# Machine-learning estimates for possibly hypothetical materials

| formula | space group | functional | G-modulus [GPa] |
|---|---|---|---|
| Ga1 La6 Sb2 | P-62m | ML-r2SCAN+rVV10 | 24.6 |
| Hf3 N2 | Pnma | ML-r²SCAN | 131 |
| As1 Ba2 Sc1 | P4_32_12 | ML-r2SCAN+rVV10 | 9.3 |
| Br1 Ho1 O3 Se1 | Pnma | ML-r²SCAN | 21.1 |